Within ML-DFT-r2SCAN, Ge3MoN4 (#5) is found to have a formation energy from the elements of -0.17 eV per atom.